Predictions of a model fitted to DFT for materials that may not exist (not simulated directly):

[ML-HSE06+SOC] interface of Hg0.375Mg0.625Se0.0625Te0.9375 with Hg0.4375Cd0.5Mg0.0625Te, pseudomorphic on Hg0.625Mg0.375Te(001) (remark: this method failed a lab check): VBM of Hg0.375Mg0.625Se0.0625Te0.9375 relative to Hg0.4375Cd0.5Mg0.0625Te = -0.4 eV
[ML-HSE06+SOC] interface of Si1−xGex (x = 0.5) with Si1−xGex (x = 0.53125), pseudomorphic on Si0.59Ge0.41(001) (remark: this method failed a lab check): VBM of Si0.5Ge0.5 relative to Si0.46875Ge0.53125 = 0.0 eV
[ML-HSE06+SOC] interface of InAs1−xPx (x = 0.375) with Zn0.875Cd0.125S0.5Se0.375Te0.125, pseudomorphic on GaAs(001) (remark: this method failed a lab check): VBM of InAs0.625P0.375 relative to Zn0.875Cd0.125S0.5Se0.375Te0.125 = 0.9 eV
[ML-HSE06+SOC] interface of In0.125Al0.375Ga0.5As0.1875Sb0.8125 with In0.5Ga0.5P0.5Sb0.5, pseudomorphic on GaSb(001) (remark: this method failed a lab check): VBM of In0.125Al0.375Ga0.5As0.1875Sb0.8125 relative to In0.5Ga0.5P0.5Sb0.5 = 0.1 eV
[ML-HSE06+SOC] interface of InxGa1−xAs (x = 0.5) with MgSe1−xTex (x = 0.0625), pseudomorphic on InP(001) (remark: this method failed a lab check): VBM of In0.5Ga0.5As relative to MgSe0.9375Te0.0625 = 1.5 eV
[ML-HSE06+SOC] interface of Al0.4375Ga0.5625As0.4375Sb0.5625 with InxGa1−xP (x = 0.3125), pseudomorphic on InP(110) (remark: this method failed a lab check): VBM of Al0.4375Ga0.5625As0.4375Sb0.5625 relative to In0.3125Ga0.6875P = 0.5 eV
[ML-HSE06+SOC] Al0.4375Ga0.5625As0.5P0.5/In0.3125Al0.5625Ga0.125P on InP(001) (remark: this method failed a lab check): VBM of Al0.4375Ga0.5625As0.5P0.5 relative to In0.3125Al0.5625Ga0.125P = 0.3 eV
[ML-HSE06+SOC] interface of ZnxCd1−xSe (x = 0.3125) with InxAl1−xAs (x = 0.4375), pseudomorphic on InP(001) (remark: this method failed a lab check): VBM of Zn0.3125Cd0.6875Se relative to In0.4375Al0.5625As = -0.5 eV
[ML-HSE06+SOC] interface of InP with InxAl1−xAs (x = 0.6875), pseudomorphic on GaSb(110) (remark: this method failed a lab check): VBM of InP relative to In0.6875Al0.3125As = -0.2 eV
[ML-HSE06+SOC] interface of AlxGa1−xAs (x = 0.8125) with GaSb, pseudomorphic on In0.25Al0.75As(001) (remark: this method failed a lab check): VBM of Al0.8125Ga0.1875As relative to GaSb = -1.4 eV
[ML-HSE06+SOC] interface of In0.3125Ga0.6875As0.4375P0.125Sb0.4375 with Al0.875Ga0.125As0.3125Sb0.6875, pseudomorphic on GaSb(001) (remark: this method failed a lab check): VBM of In0.3125Ga0.6875As0.4375P0.125Sb0.4375 relative to Al0.875Ga0.125As0.3125Sb0.6875 = 0.3 eV
[ML-HSE06+SOC] interface of Al0.375Ga0.625As0.8125P0.1875 with P1−xSnx (x = 0.125), pseudomorphic on Ge(001) (remark: this method failed a lab check): VBM of Al0.375Ga0.625As0.8125P0.1875 relative to P0.875Sn0.125 = -0.2 eV
[ML-HSE06+SOC] In0.125Ga0.875Sb/In0.875Ga0.125As on InP(110) (remark: this method failed a lab check): VBM of In0.125Ga0.875Sb relative to In0.875Ga0.125As = 0.8 eV
[ML-HSE06+SOC] interface of Al0.25Ga0.75As0.1875Sb0.8125 with CdSe1−xTex (x = 0.125), pseudomorphic on GaSb(001) (remark: this method failed a lab check): VBM of Al0.25Ga0.75As0.1875Sb0.8125 relative to CdSe0.875Te0.125 = 1.1 eV
[ML-HSE06+SOC] interface of HgxCd1−xS (x = 0.4375) with In0.625Al0.125Ga0.25P, pseudomorphic on InAs(001) (remark: this method failed a lab check): VBM of Hg0.4375Cd0.5625S relative to In0.625Al0.125Ga0.25P = -0.5 eV
[ML-HSE06+SOC] interface of In0.4375Ga0.5625As0.75P0.25 with In0.5Al0.3125Ga0.1875As, pseudomorphic on In0.25Al0.75As(001) (remark: this method failed a lab check): VBM of In0.4375Ga0.5625As0.75P0.25 relative to In0.5Al0.3125Ga0.1875As = 0.0 eV
[ML-HSE06+SOC] interface of AlxGa1−xAs (x = 0.3125) with HgxZn1−xS (x = 0.25), pseudomorphic on GaAs(110) (remark: this method failed a lab check): VBM of Al0.3125Ga0.6875As relative to Hg0.25Zn0.75S = 1.0 eV
[ML-HSE06+SOC] InAs/InAs0.75P0.25 on AlSb(001) (remark: this method failed a lab check): VBM of InAs relative to InAs0.75P0.25 = 0.0 eV
[ML-HSE06+SOC] interface of InxAl1−xP (x = 0.3125) with MgS1−xSex (x = 0.75), pseudomorphic on GaAs(001) (remark: this method failed a lab check): VBM of In0.3125Al0.6875P relative to MgS0.25Se0.75 = 1.2 eV
[ML-HSE06+SOC] interface of GaAs1−xPx (x = 0.25) with In0.3125Al0.375Ga0.3125P, pseudomorphic on Al0.4375Ga0.5625As(001) (remark: this method failed a lab check): VBM of GaAs0.75P0.25 relative to In0.3125Al0.375Ga0.3125P = 0.6 eV
[ML-HSE06+SOC] interface of AlxGa1−xSb (x = 0.25) with In0.8125Al0.1875As0.9375Sb0.0625, pseudomorphic on CdS0.75Te0.25(110) (remark: this method failed a lab check): VBM of Al0.25Ga0.75Sb relative to In0.8125Al0.1875As0.9375Sb0.0625 = 0.6 eV
[ML-HSE06+SOC] interface of CdS1−xSex (x = 0.3125) with ZnSe, pseudomorphic on GaAs(001) (remark: this method failed a lab check): VBM of CdS0.6875Se0.3125 relative to ZnSe = -0.2 eV
[ML-HSE06+SOC] interface of In0.8125Ga0.1875As0.6875P0.3125 with In0.375Al0.5625Ga0.0625As, pseudomorphic on InP(110) (remark: this method failed a lab check): VBM of In0.8125Ga0.1875As0.6875P0.3125 relative to In0.375Al0.5625Ga0.0625As = 0.2 eV
[ML-HSE06+SOC] In0.0625Ga0.9375As/AlP on GaAs(001) (remark: this method failed a lab check): VBM of In0.0625Ga0.9375As relative to AlP = 1.0 eV
[ML-HSE06+SOC] interface of In0.75Al0.25As0.375Sb0.625 with In0.875Ga0.125As0.8125Sb0.1875, pseudomorphic on InAs0.1875Sb0.8125(110) (remark: this method failed a lab check): VBM of In0.75Al0.25As0.375Sb0.625 relative to In0.875Ga0.125As0.8125Sb0.1875 = 0.0 eV
[ML-HSE06+SOC] interface of InAs with AlAs1−xSbx (x = 0.9375), pseudomorphic on In0.5Ga0.5P0.5Sb0.5(001) (remark: this method failed a lab check): VBM of InAs relative to AlAs0.0625Sb0.9375 = -0.2 eV
[ML-HSE06+SOC] interface of AlSb with AlSb, pseudomorphic on InP(001) (remark: this method failed a lab check): VBM of the first layer relative to the second layer = 0.0 eV
[ML-HSE06+SOC] interface of In0.25Ga0.75As0.75Sb0.25 with InAs, pseudomorphic on CdSe0.8125Te0.1875(001) (remark: this method failed a lab check): VBM of In0.25Ga0.75As0.75Sb0.25 relative to InAs = 0.4 eV
[ML-HSE06+SOC] interface of ZnxCd1−xSe (x = 0.125) with In0.25Al0.75As0.625Sb0.375, pseudomorphic on GaSb(001) (remark: this method failed a lab check): VBM of Zn0.125Cd0.875Se relative to In0.25Al0.75As0.625Sb0.375 = -0.9 eV
[ML-HSE06+SOC] interface of In0.875Ga0.125As0.4375P0.5625 with In0.25Ga0.75As0.875Sb0.125, pseudomorphic on In0.375Al0.625As(001) (remark: this method failed a lab check): VBM of In0.875Ga0.125As0.4375P0.5625 relative to In0.25Ga0.75As0.875Sb0.125 = -0.3 eV
[ML-HSE06+SOC] interface of Si1−xGex (x = 0.84375) with Si1−xSnx (x = 0.125), pseudomorphic on Si0.34375Ge0.65625(001) (remark: this method failed a lab check): VBM of Si0.15625Ge0.84375 relative to Si0.875Sn0.125 = 0.4 eV
[ML-HSE06+SOC] interface of Si1−xGex (x = 0.875) with MgSe, pseudomorphic on Zn0.25Mg0.75S(001) (remark: this method failed a lab check): VBM of Si0.125Ge0.875 relative to MgSe = 2.1 eV